Predictions of a model fitted to DFT (not simulated directly).

## interface of AlAs1−xSbx (x = 0.5) with AlxGa1−xAs (x = 0.75) grown on AlAs0.5P0.5(001)
ML-HSE06+SOC results
remark: this method failed a lab check
CBO (Al0.75Ga0.25As relative to AlAs0.5Sb0.5): 0.28 eV

## Na2BeSiSe4 (Pc), (1 0 0) slab
ML-r2SCAN meta-GGA results
E_ads(H) from r2SCAN: 1.42 eV

## Sb (R-3m), dilute solid solution of barium
ML-r2SCAN+rVV10 results
enthalpy of solution from the pure element: -1.11 eV

## Ti3TaWN3 (P4/nmm)
ML-r2SCAN meta-GGA results
predicted energy gap: 0.00 eV

## Ba3PtO6 (C2/m)
ML-r2SCAN meta-GGA results
predicted energy gap: 0.00 eV

## amorphous Ta55Ga31Y14 oxynitride with 40% N
ML-r2SCAN meta-GGA results
remark: a learned potential made the glass
predicted gap with tail states: 2.65 eV

## amorphous silicon yttrium oxynitride (Si0.83Y0.17O1.254N0.441)
ML-r2SCAN meta-GGA results
remark: a learned potential made the glass
formation energy per atom: -2.49 eV atom⁻¹

## Ba4TiO6 (R-3c)
ML-r2SCAN meta-GGA results
electron effective mass: 2.30 m₀

## HfZrO4(110) [P-1] [baddeleyite (110)]/Ba3In2O6(001) [I4/mmm] junction
ML-r2SCAN+rVV10 results
remark: this method failed a lab check
work of separation per unit area: 1.75 J m⁻²

## Cs4RbFrP2 (P-6m2)
ML-r2SCAN+rVV10 results
electron effective mass: 0.247 m₀

## CaCrO4(100) [I41/amd] grown on Sr3Sn2O7(100) [Cmcm]
ML-r2SCAN+rVV10 with HSE06 band edges results
VBO (CaCrO4 relative to Sr3Sn2O7): -1.76 eV

## SrAl2(P2O7)2 (P-1), temp. 300 K
ML-r2SCAN meta-GGA results
κL (isotopically pure): 4.2 W/(m·K)

## Mg2BeNi3O6 (P1)
ML-r2SCAN+U results
shear modulus: 106 GPa

## amorphous silicon calcium oxynitride (Si0.87Ca0.13O0.462N0.939)
ML-r2SCAN+rVV10 results
remark: a learned potential made the glass
formation energy per atom: -1.70 eV atom⁻¹

## BaGaCu6Au5S8 (R-3m), neutral S vacancy, S-rich
ML-r2SCAN+rVV10 results
E_f: 2.00 eV

## PdBi2 on Si(001), with segregated S
ML-r2SCAN with HSE06 band edges results
remark: this method failed a lab check
electron barrier height: 0.52 eV

## Sc9Bi5O5 (C2/m), neutral V_Sc center, under scandium-rich conditions
ML-r2SCAN meta-GGA results
E_f: 1.08 eV

## SrMgAs2O7 (P21/c)
ML-HSE06 hybrid DFT results
high-frequency dielectric constant: 2.79

## CoPtBe2 (I4/mmm)
ML-r2SCAN meta-GGA results
shear modulus: 113 GPa

## PrEuScO4 (P4/nmm)
ML-r2SCAN+U results
formation energy from the elements: -3.62 eV atom⁻¹

## Pd(111)–ML PtSe2 interface
ML-r2SCAN+rVV10 results
rigid work of separation: 1.69 J m⁻²

## Na(110) on Hf-ended SrHfO3(010) (orthorhombic perovskite structure)
ML-r2SCAN+rVV10 results
remark: this method failed a lab check
interface separation energy: 0.81 J m⁻²

## Immm Sr2PdO3(001) on R-3m RbDyO2(10-14)
ML-r2SCAN+rVV10 with HSE06 band edges results
remark: 4f levels left out
VBO (Sr2PdO3 relative to RbDyO2): 0.86 eV

## Zn3TaN4 (Pmn21), neutral V_N center, under nitrogen-rich conditions
ML-r2SCAN meta-GGA results
E_f: -0.14 eV